Surrogate-model predictions

| formula | functional | remark | work of separation [J/m²] |
|---|---|---|---|
| P-3m1 PdTe2(0001) on R-3m CuRhO2(10-14) | estimated r2SCAN+rVV10 | this method failed a lab check: work of separation | 1.02 |